Machine-learning estimates for known or invented materials (not calculations).

NbRuPdPt (space group Pmmm), (100) surface by ML-r2SCAN -> WF 4.83 eV
melt-quenched amorphous In-Al-Zn-Sn-O (cation ratio In:Al:Zn:Sn = 41:20:20:19) by ML-r2SCAN (remark: a learned potential made the glass) -> εs 14.0
melt-quenched amorphous C:H (33 at.% H, density 2.714 g/cm³) by ML-r2SCAN+rVV10 (remark: a learned potential made the glass) -> per-atom formation energy 0.35 eV per atom
TiOTe (space group P2_13, cubic) by ML-r2SCAN -> lattice contribution to the thermal conductivity at room temperature (directional average, single isotope per element, r2SCAN + BTE) 6.3 W m-1 K-1
interface between RuGa and AlN(000-1) by ML-r2SCAN with HSE06 band edges (remark: this method failed a lab check) -> n-type Schottky barrier 3.19 eV
V7Ga8Fe32Co (space group I4/mmm, tetragonal) by ML-r2SCAN -> Drude plasma energy ħΩ_p 2.96 eV
Tl2Nb4O11 (space group C2/c, monoclinic), N_O by an ML model of the study of a defect (r2SCAN, against HSE06's band edges, with one trapped carrier's self-interaction removed) (remark: further charges may be stable) -> mid-gap defect formation energy in the most favourable chemical-potential limit 2.42 eV
Ba0.5Sr0.5TiO3/NaSbO3 interface grown on SrTiO3(001) by an ML model of a dielectric-dependent hybrid + spin-orbit coupling (remark: this method failed a lab check) -> CBO (NaSbO3 − Ba0.5Sr0.5TiO3) -1.10 eV
Cu(111) [Fm-3m]/LaBr3(10-10) [P6_3/m] by ML-r2SCAN+rVV10 (remark: this method failed a lab check) -> ideal work of separation 0.34 J/m^2
Ba2ThTcO6 (space group Fm-3m, cubic) by ML-r2SCAN -> static dielectric constant κ 26.9
YMg5In6 (space group Immm, orthorhombic) by ML-r2SCAN -> predicted band-gap energy 0.00 eV
Ta(110) deposited on corundum-structured Ga2O3(01−12) by ML-r2SCAN+rVV10 (remark: this method failed a lab check) -> ideal work of separation 2.98 J/m^2
ZnPd3P2 (space group C2/m, monoclinic) by ML-r2SCAN -> Drude plasma energy ħΩ_p 3.37 eV
CsF(100) [Fm-3m]/RuSb2(010) [Pnnm] by ML-r2SCAN+rVV10 (remark: this method failed a lab check) -> ideal work of separation 0.20 J/m^2
Y on ZnO(0001) by ML-r2SCAN -> interfacial energy σ -7.10 J/m^2
R-3c PrAlO3(11-20) on R3m GeTe(11-20) by ML-r2SCAN+rVV10 with HSE06 band edges (remark: 4f levels left out) -> VBO (PrAlO3 − GeTe) -3.67 eV
BaIn5 (space group P6/mmm, hexagonal), In vacancy migration, path: the easiest by ML-r2SCAN on a learned potential's paths -> activation energy for migration 0.21 eV
Hf (space group I4/mmm), dilute Cu solute by ML-r2SCAN -> ΔH_sol (elemental solute reference) 0.54 eV
melt-quenched amorphous Nb-La-Sc-O (cation ratio Nb:La:Sc = 73:20:7) by ML-r2SCAN with HSE06's shift (remark: a learned potential made the glass; this method failed a lab check) -> predicted Tauc optical gap 4.34 eV
CoSO4 (space group P3121) by ML-r2SCAN+U+rVV10 -> B0 34.3 GPa
NiPt3B2 (space group C2/m) by ML-r2SCAN -> Drude plasma energy ħΩ_p 5.01 eV
Ba2OAtF (space group C2/m) by ML-r2SCAN -> effective mass (holes) 5.6 m_0
Ga(SeH)Se (space group Cc, monoclinic), Ga_Se by ML-HSE06 (remark: further charges may be stable) -> (0/1−) acceptor level above the valence band 1.78 eV
Ce(HBeO2)3(11-20) surface (space group R3m, rhombohedral), from the bulk band edges by ML-HSE06 -> ionization potential 5.27 eV
Hf2Zr3Mn9Al15Zn3 (space group Immm), (015) surface by ML-r2SCAN -> specific surface energy 1.78 J/m^2
melt-quenched amorphous Zr-Hf-Ti-Y-O (cation ratio Zr:Hf:Ti:Y = 38:29:20:13) by ML-r2SCAN with HSE06's shift (remark: a learned potential made the glass; this method failed a lab check) -> predicted Tauc optical gap 4.44 eV
Mg3BeTe4 (space group I-42m, tetragonal) by ML-r2SCAN -> high-frequency dielectric constant ε∞ (r2SCAN) 5.50
Cs2Mn(TeBr4)2·6H2O (space group P2_1/c, monoclinic) by ML-r2SCAN+U (remark: without LO-TO splitting) -> highest phonon wavenumber at q = 0 (without LO–TO splitting) 3490 1/cm
melt-quenched amorphous Si25.8Sc7.5Al6.3O36.2N24.1 by ML-r2SCAN (remark: a learned potential made the glass) -> ΔE_form -2.28 eV per atom
Ga2CuGe6P2RuN10(100) surface (space group P2_1/c, monoclinic), from the bulk band edges by ML-HSE06 -> ionization potential 5.98 eV
TiAlAs(210) surface (space group Pnma, orthorhombic) by an ML model of the study of adsorption in HSE06+D4 (starting from r2SCAN's structures) -> HSE06-D4 Ead of O -1.97 eV
KYbAs2O7 (space group P2_1/c, monoclinic) by ML-r2SCAN -> effective mass (holes) 18.9 m_0